- MnZrO3 (R-3), temperature: 300: ML-DFT-r2SCAN mean lattice thermal conductivity with one isotope of each element at 300 K by the Boltzmann equation in r2SCAN 5.8 W/(m K)
- Sr2PdO4 (Imma), at 300 K: ML-DFT-r2SCAN isotopically pure lattice thermal conductivity 7.2 W/(m K)
- Sb3AlO6 (Cmc21): ML-DFT-r2SCAN mean lattice thermal conductivity with one isotope of each element at 300 K by the Boltzmann equation in r2SCAN 1.56 W/(m K)
- Er2Si2O7 (C2/m): ML-DFT-r2SCAN mean lattice thermal conductivity with one isotope of each element at 300 K by the Boltzmann equation in r2SCAN 8.8 W/(m K)
- Ca3MgTe4 (R-3m): ML-DFT-r2SCAN mean lattice thermal conductivity with one isotope of each element at 300 K by the Boltzmann equation in r2SCAN 3.22 W/(m K)
- LiCuS (P21/m), temperature: 300 K: ML-DFT-r2SCAN isotopically pure lattice thermal conductivity 1.51 W/(m K)
- Ba2ZnSnS4 (I-42m), temperature: 300: ML-DFT-r2SCAN mean lattice thermal conductivity with one isotope of each element at 300 K by the Boltzmann equation in r2SCAN 0.97 W/(m K)
- ZnGa2TiN4 (R-3): ML-DFT-r2SCAN mean lattice thermal conductivity with one isotope of each element at 300 K by the Boltzmann equation in r2SCAN 37 W/(m K)
- Ba3As4P2O18 (Pm): ML-DFT-r2SCAN mean lattice thermal conductivity with one isotope of each element at 300 K by the Boltzmann equation in r2SCAN 0.78 W/(m K)
- Cs2ZrSe3 (Cmcm): ML-r2SCAN+rVV10 mean lattice thermal conductivity with one isotope of each element at 300 K by the Boltzmann equation in r2SCAN 0.56 W/(m K)
- LiCl2 (Pbca), temperature: 300 K: ML-DFT-r2SCAN isotopically pure lattice thermal conductivity 1.13 W/(m K)
- Cs3Ru2F9 (C2/c), temperature: 300 K: ML-r2SCAN+U isotopically pure lattice thermal conductivity 0.70 W/(m K)
- FeB3O6 (C2/c), temperature: 300 K: ML-r2SCAN+U isotopically pure lattice thermal conductivity 11.5 W/(m K)
- AgTaO3 (Cc), temperature: 300: ML-DFT-r2SCAN mean lattice thermal conductivity with one isotope of each element at 300 K by the Boltzmann equation in r2SCAN 2.34 W/(m K)
- Tl2Se2O7 (P1), temperature: 300: ML-DFT-r2SCAN mean lattice thermal conductivity with one isotope of each element at 300 K by the Boltzmann equation in r2SCAN 0.40 W/(m K)
- Ca2MgS4 (R3), temperature: 300: ML-DFT-r2SCAN mean lattice thermal conductivity with one isotope of each element at 300 K by the Boltzmann equation in r2SCAN 2.57 W/(m K)
- Be4P2S (I-4m2), temperature: 300: ML-r2SCAN+rVV10 mean lattice thermal conductivity with one isotope of each element at 300 K by the Boltzmann equation in r2SCAN 25.1 W/(m K)
- BCdAsSe (P3m1), temperature: 300 K: ML-r2SCAN+rVV10 isotopically pure lattice thermal conductivity 9.8 W/(m K)
- KRbLiAgB4Te8 (C2/c), temperature: 300: ML-DFT-r2SCAN mean lattice thermal conductivity with one isotope of each element at 300 K by the Boltzmann equation in r2SCAN 0.258 W/(m K)
- Sr12Mg6As6C2O13 (I4/mmm), temperature: 300 K: ML-DFT-r2SCAN isotopically pure lattice thermal conductivity 2.80 W/(m K)
- InBiTe3O9 (R32), temperature: 300 K: ML-DFT-r2SCAN isotopically pure lattice thermal conductivity 1.12 W/(m K)
- GeV2MoO10 (P21), temperature: 300 K: ML-r2SCAN+U isotopically pure lattice thermal conductivity 2.40 W/(m K)
- CsVN2 (Fd-3m), at 300 K: ML-DFT-r2SCAN isotopically pure lattice thermal conductivity 7.9 W/(m K)
- FeScIn2O6 (R3), at 300 K: ML-DFT-r2SCAN isotopically pure lattice thermal conductivity 10.2 W/(m K)
- Cs2AlP3O10 (P21/c), temperature: 300 K: ML-DFT-r2SCAN isotopically pure lattice thermal conductivity 0.88 W/(m K)
- Li8Te3S (I4/mmm): ML-r2SCAN+rVV10 mean lattice thermal conductivity with one isotope of each element at 300 K by the Boltzmann equation in r2SCAN 2.98 W/(m K)
- K2Zn3Se4 (Ibam), temperature: 300: ML-DFT-r2SCAN mean lattice thermal conductivity with one isotope of each element at 300 K by the Boltzmann equation in r2SCAN 0.97 W/(m K)
- Li3Al(PmO3)2 (P-1), temperature: 300 K: ML-DFT-r2SCAN isotopically pure lattice thermal conductivity 2.57 W/(m K)
- C2H6N10 (P-1), temperature: 300 K: ML-DFT-r2SCAN isotopically pure lattice thermal conductivity 2.84 W/(m K)
- barium antimonate (Pbcn), temperature: 300 K: ML-DFT-r2SCAN isotopically pure lattice thermal conductivity 5.4 W/(m K)
- CuCrO4 (P-1), at 300 K: ML-DFT-r2SCAN isotopically pure lattice thermal conductivity 3.08 W/(m K)
- MgAl2Se4 (Pnma): ML-DFT-r2SCAN mean lattice thermal conductivity with one isotope of each element at 300 K by the Boltzmann equation in r2SCAN 3.5 W/(m K)